formula, space group, functional, result
hexagonal BaSb, "P63/mmc, no. 194", ML-r2SCAN+rVV10, C11 53 GPa
orthorhombic Al8Ca3Cl32Yb, "Pna21, no. 33", ML-r2SCAN+rVV10 shifted to the HSE06 gap, absorption coefficient at 589 nm from direct transitions 0.0 per μm